About these data: all values are estimated by a machine-learned model of the named method and are neither calculated nor measured. Some random noise has been added.

In the ML-estimated r²SCAN+rVV10 description of the Ca(111)/TaN-terminated Ta2N(-12-11) stack with 9.8 atoms of N per square nanometre between the layers (remark: this method has passed no lab check, and failed one on pairs that react), the film-substrate work of separation (including relaxation, with the impurity remaining on the surface where it is more stable) is about 2.98 J/m2.
ML-estimated r²SCAN+rVV10 puts the relaxed work of adhesion for a layer of Au(111) on a substrate of C49-structured TiSi2(001) with 6.7 atoms of O per square nanometre sandwiched between them (remark: this method has passed no lab check, and failed one on pairs that react) at about 1.07 J/m2.
Entry for V(110) in contact with Hf-terminated SrHfO3(101) across an interface containing Cl at a dose of 6.0e14 cm^-2 (remark: this method failed a lab check: a work of adhesion's change between two substrates): ML-estimated r²SCAN+rVV10 film-substrate work of separation (including relaxation, with the impurity remaining on the surface where it is more stable) = 0.4 J/m2.
Question: For a film of Au(001) on WB(112) with 5.2e14 O atoms per square centimetre at the interface (remark: not checked against measurements), what is the relaxed film-substrate work of separation in ML-estimated r2SCAN? Answer: about 0.7 J/m2.
ML-estimated r²SCAN+rVV10 | an interface holding 2.8 atoms of F per square nanometre between Ag(111) and IrO2(100) (remark: this method has passed no lab check, and failed one on pairs that react) | interfacial work of separation | about 1.9 J/m2
Within the ML-estimated r²SCAN+rVV10 approximation, the film-substrate work of separation (including relaxation, with the impurity remaining on the surface where it is more stable) for the Bi(0001)/CoSi2(111) junction incorporating 8.2e14 O atoms per square centimetre (remark: this method has passed no lab check, and failed one on pairs that react) takes the value 0.2 J/m2.
The entry for TiB(101) covered first with 2.9 S atoms per square nanometre and then with Cr(110) (remark: not checked against measurements) records the ML-estimated r2SCAN work of separation (relaxed separated slabs minus the joined interface, per unit area, with the impurity on its preferred side) as 2.2 J/m2.
Going by ML-estimated r2SCAN, the interfacial work of separation for Hf-terminated SrHfO3(101) coated with Pd(111), with P at 3/4 monolayer coverage at the boundary (remark: not checked against measurements) should be 0.18 J/m2.
ML-estimated r²SCAN+rVV10 predicts the work of separation (relaxed, with the impurity staying on whichever surface gives the lower energy) for a film of Au(111) on NiSi2(110) with Ti at a dose of 4.9e14 cm^-2 at the interface (remark: this method has passed no lab check, and failed one on pairs that react) to be 2.35 J/m2.
ML-estimated r²SCAN+rVV10 predicts the film-substrate work of separation (including relaxation, with the impurity remaining on the surface where it is more stable) for Tl(0001) on BaWO4(001) with Cl at a dose of 1.0e15 cm^-2 where the two meet (remark: this method failed a lab check: a work of adhesion's change between two substrates) to be 0.35 J/m2.
